compound; space group; system; theory; remark; result
BaMgS2; P4/nmm; -; ML-r²SCAN+rVV10; -; electron effective mass 0.44 mₑ
Hf5TiN6; Amm2; (302) facet; ML-r2SCAN; -; work function φ 2.55 eV
SrCu deposited on a-ZrO2; -; -; ML-r2SCAN; a learned potential made the glass; work of separation with slabs frozen at the interface geometry 2.60 J m-2
CdZnSO; I212121; -; ML-HSE06; -; electronic contribution to the dielectric constant 4.96
Au2AlN3; Imm2; interstitial Rh, in the growth that favours it most; ML-r²SCAN with HSE06 band edges; further charges may be stable; formation energy ΔE_f with the Fermi level at the center of the bandgap 3.91 eV
K2Pd3S4; Fmmm; -; ML-r²SCAN+rVV10; -; electron effective mass 0.98 mₑ
Gd16Bi15GaO48; R3; -; ML-r2SCAN; -; E_form -2.48 eV/atom
RuGaAl2; Fm-3m; -; ML-PBEsol; -; room-temperature resistivity 17.9 μΩ·cm
HfCo2B2; I4/mmm; -; ML-r2SCAN; -; estimated band gap 0.00 eV
KZrIr2O5; Pbcn; (010) facet; ML-r2SCAN; -; work function φ 1.62 eV
Re(0001) on Zr-ended CaZrO3(010) (orthorhombic perovskite structure); -; -; ML-r²SCAN+rVV10 with HSE06 band edges; -; φ_Bn 2.17 eV
Pb; I41/amd; dilute Ir solute; ML-r2SCAN; -; heat of solution with respect to the pure elemental solute 1.14 eV
GaAs1−xSbx (x = 0.75)/In0.875Al0.125P0.6875Sb0.3125 on a (110) GaSb substrate; -; -; ML-HSE06 + spin-orbit coupling; this method failed a lab check; conduction band offset (In0.875Al0.125P0.6875Sb0.3125 relative to GaAs0.25Sb0.75) -0.06 eV
Zr2TaN3; P-62m; -; ML-r2SCAN; -; room-temperature resistivity 25.9 μΩ·cm
TaCo3B2; Pm-3m; -; ML-r2SCAN; -; compression modulus 294 GPa
Re3HO4; C2/m; -; ML-r2SCAN; -; electron effective mass 1.65 mₑ